Surrogate-model predictions

ML-HSE06 predicts that F on O's site next to Mn on Zr's site in HfZrO4 (Pc) (an ordered alloy) has a binding energy (positive if they attract) (F_O(+1) + Mn_Zr(-3) → F_O–Mn_Zr(-2)) of 0.96 eV.